Predictions of a model fitted to DFT

junction between Sr$_{0.5}$Pb$_{0.5}$TiO$_{3}$ and LaScO$_{3}$, coherently strained to (001)-oriented YLuO$_{3}$
functional: an ML model of a dielectric-dependent hybrid + SOC
remark: this method failed a lab check
hole barrier from the first layer into the second: 1.0 eV